Surrogate-model predictions

At the ML-predicted r2SCAN+rVV10 level, V5Si3(100) deposited on Nb2AlC(10-10) shows a separation work of 3.1 J m⁻².

At the ML-predicted r2SCAN+rVV10 level, rhombohedral MoS2(0001) deposited on AgAlO2(10-10) shows a separation work of 0.4 J m⁻².